# A fitted model's guesses for real and hypothetical materials (not simulated directly)

SnAl3Ir4Y2 (space group P-4m2, #115) was studied in ML-r²SCAN, where its interband contribution to ε2 at 2 eV equals 19.4.
Ga2Ni9Hf (space group P4/mmm, #123) was studied in ML-r²SCAN, where its interband contribution to ε2 at 2 eV equals 27.2.
Within ML-r²SCAN, ZnPd6Zr (space group R3m, #160) is found to have an interband contribution to ε2 at 2 eV of 28.0.
Within ML-r²SCAN, Cu5IrY6 (space group P6/mmm, #191) is found to have an interband contribution to ε2 at 2 eV of 9.7.
Within ML-r²SCAN, Pt7Pd12Sn2Zn9Mg6 (space group P4_2/mcm, #132) is found to have an interband contribution to ε2 at 2 eV of 13.1.
Within ML-r²SCAN, SnIr2Pd3Y3 (space group Amm2, #38) is found to have an interband contribution to ε2 at 2 eV of 16.9.
Within ML-r²SCAN, MgSc3N (space group Pm-3m, #221) is found to have an interband contribution to ε2 at 2 eV of 15.2.
Within ML-r2SCAN+rVV10, Ca2SbAs (space group P4/mmm, #123) is found to have an interband contribution to ε2 at 2 eV of 2.16.